Values estimated by a neural network for possibly hypothetical materials (not first-principles results).

F impurity in Cu at T = 700 K / ML-DFT-r2SCAN / free energy of segregation to grain boundaries: -0.92 eV
Sc2CuRh (space group Fm-3m) / ML-DFT-r2SCAN / plasma frequency: 5.51 eV
CuAu(101)/PbWO$_{4}$(101) / ML-r2SCAN+rVV10 with HSE06 band edges / electron barrier: 2.18 eV
BaSr$_{2}$SnO (space group Pm$\bar{3}$m), interchange of one Sr atom and one Sn atom, charge: 0 / ML-r2SCAN+rVV10 / energy to exchange two nearby atoms: 6.37 eV